A machine-learned model estimated all of the following values to approximate the stated functional; they are not calculations or measurements. Some random noise has been added.

Estimated interfacial segregation energy for interstitial Cl at the interface between La5Si3 and Si(001) (remark: an idealized interface) (ML-predicted r2SCAN): -5.1 eV.
Turning to the nearest-neighbour configuration of a single Mn interstitial and the W interstitial in rutile TiO2, the ML-predicted HSE06 association energy (energy released on pairing, with all species neutral) amounts to about -0.5 eV.
Result for an interstitial Zn atom next to interstitial Ta in SiGe (remark: all defects neutral), ML-predicted HSE06 level, binding energy: 1.2 eV.
If you need the neutral complex binding energy for an extra vanadium atom between lattice sites and Ni occupying one Ge site side by side in GeO2 (P42/mnm), ML-predicted HSE06 gives 5.0 eV.
ML-predicted r2SCAN predicts the relaxed work of adhesion for Sb(0001) on β-gallia-type Al2O3(100) with Si at 10.2 atoms per nm² where the two meet (remark: not checked against measurements) to be about 0.06 J/m2.
ML-predicted r2SCAN puts the interfacial work of separation (both surfaces relaxed, impurity retained by the one that binds it more strongly) for the Ru(0001)-on-LiF(001) (rock salt structure) interface carrying S at an areal density of 9.2 nm^-2 (remark: not checked against measurements) at about 0.01 J/m2.
The ML-predicted r2SCAN solute segregation energy (energy with the dopant at its preferred interface site less that with it in the semiconductor) for substitutional N at the interface between amorphous Ta0.8Zr0.2O2.4 and SiGe3(001) (remark: an idealized interface; a learned potential made the glass) is -1.7 eV.
This section concerns Ag(001) in contact with Ta-ended ε-TaN-type TaN(0001) across an interface containing an amount of B equivalent to 0.80 ML (remark: this method has passed no lab check, and failed one on pairs that react), whose relaxed separation energy per unit area in ML-predicted r2SCAN+rVV10 is 2.0 J/m².
If ML-predicted r2SCAN is used for an extra S atom between lattice sites located at the SiGe(110)/Zn (hcp) boundary (remark: an idealized interface), the resulting bulk-to-interface segregation energy is about -2.8 eV.
